Calculated results with some random noise added

Q: What does approximate DFT-HSE06 give for a Ta substitutional on Hf complexed with a Sr substitutional on Hf in monoclinic HfZrO₄ (hafnium zirconate) in Pc (alloy in an ordered configuration)?
A: The binding energy (EF at midgap, isolated defects minus complex) is 0.42 eV.

Q: What does approximate DFT-HSE06 give for a Zr substitutional on Al complexed with a Mg substitutional on Al in alpha-aluminum(III) oxide?
A: The binding energy (neutral defects, isolated defects minus complex) is 6.14 eV.

Task: estimate the approximate DFT-HSE06 result for Mg on Si's site next to interstitial C in 4H-SiC in P63mc (remark: Mg_Si–C_i(+2) can rearrange into a lower defect; Mg_Si–C_i can rearrange into a lower defect).
Answer: binding energy (EF at the VBM, isolated defects minus complex) 2.17 eV